Approximate values from a learned model for materials that may not exist (not calculations).

crystal	space group	system	method	remark	result
HoHfSi2	Amm2	(110) surface	ML-r²SCAN	-	workfunction 3.9 eV
LaBi3O6(111) slab	Ia-3	from the bulk band edges	ML-HSE	-	ionization potential (IP) 5.6 eV
La3IrPd	C2/m	-	ML-optB86b-vdW	-	predicted band gap 0.0 eV
Rb2KZrSeIF4	Imm2	-	ML-HSE	-	predicted band gap 4.3 eV
amorphous (SiO2)0.895(Bi2O3)0.055(Y2O3)0.05	-	-	ML-r2SCAN+rVV10	a learned potential made the glass	material density 3.1 g cm⁻³
HfPd2	Fd-3m	-	ML-r²SCAN	-	electrical resistivity at 300 K 47 uOhm cm
Y12Cr5C15(20-21) slab	P-62m	-	ML-r²SCAN	-	E_surf 1.5 J m⁻²
In0.5625Al0.4375As0.6875P0.3125/AlAs0.125Sb0.875 heterostructure on a (001) AlAs0.0625Sb0.9375 substrate	-	-	ML-HSE06+SOC	this method failed a lab check	band offset VBM(In0.5625Al0.4375As0.6875P0.3125) − VBM(AlAs0.125Sb0.875) -0.2 eV
Pm-3m CsBr(110) on P42/mnm MgF2(110), fit 2	-	-	ML-r2SCAN+rVV10	this method failed a lab check	work per unit area to separate the interface into two free surfaces 0.4 J m⁻²
Ti2Al6Si	C2/m	-	ML-r²SCAN	-	modulus of rigidity 78 GPa
Zr2Si on α-Ga2O3(11-20)	-	-	ML-r2SCAN with HSE06 band edges	this method failed a lab check	Schottky barrier height for electrons 0.3 eV
Au	Fm-3m	Al as a dilute alloying solute	ML-r²SCAN	-	solution energy relative to the elemental solute -0.8 eV